Estimates, from a fitted model

Columns: ML-estimated band-gap energy [eV]; ML-estimated ΔH_f [eV/atom]; ML-estimated bulk modulus [GPa]; ML-estimated melting point [kelvins]; ML-estimated average volume per atom [Å³]
KYb0.94Gd0.06SiS4: 2.2 -1.60 32.5 1319 24
AuF₅S₁₄: 1.8 -0.50 12.2 428 22
MgMoF₆: 2.5 -3.10 23.9 1074 13.6
Ba₂SmInS₅: 2.9 -1.98 51 1585 27
KTbP4O12: 7.5 -2.79 50 1220 13.5
Rb₂SeCl₅.₄I₀.₆: 2.2 -1.22 15.7 759 30
Cd₀.₈₈Be₀.₁₂Te: 1.8 -0.49 43.5 1215 32
F₂: 6.1 -0.22 4.01 78.0 15.2
La2Sn0.94Si0.06O2S3: 2.5 -2.39 69 1646 20
La₆GaP₃O₆: 1.4 -2.92 99 1970 19.4
Ga0.75Sb1.25S3: 2.0 -0.51 25.8 883 24
AgBTe2 (Fm-3m): 2.0 0.06 51 926 24
As₂RbSe₆: 1.7 -0.35 14.8 662 29
MnAsSe₃: 1.6 -0.42 32.6 912 24
Hg₀.₉₁Co₀.₀₉S: 1.5 -0.26 51 928 23
CrFeGe₂Te₅: 0.34 -0.22 35.4 890 25
TlHS: 2.1 -0.23 14.6 525 21
PdSe₁.₃S₀.₇: 0.62 -0.27 41.5 931 20
Li₂HgPbS₄: 1.8 -0.71 39.3 985 23
Cs₂GeI₆: 1.3 -0.98 11.4 693 43
Si₂.₈₅P₀.₁₅Ge: 1.0 -0.04 87 1344 21
NaSc(PO₃)₂: 6.0 -2.88 69 1389 12.8
Ca₂LuNbO₆: 4.0 -3.42 150 2534 12.8
Mg₀.₈₃Na₀.₁₇O: 6.9 -2.93 140 2412 9.7
Cs₂HgGe₃S₈: 2.9 -0.75 20.4 913 28
Sr2Ho2Ge4O13: 5.0 -2.78 107 1782 13.8
CoTa0.02Sb1.98O6: 1.9 -1.59 188 1704 11.2
Ag₃Ba₂BrMoO₆: 2.8 -1.81 49.0 1248 18.6
SbSeCl: 2.0 -0.56 25.5 664 27
trigonal KNaZnS₂ (P3̄m1, trigonal): 3.5 -1.27 32.2 1172 23
Gd2Ti2S1.96Se0.04O5: 1.8 -3.15 124 1934 15.1
orthorhombic CsPbI₂.₅₅Br₀.₄₅ (Pnma, orthorhombic): 1.9 -1.13 13.0 766 44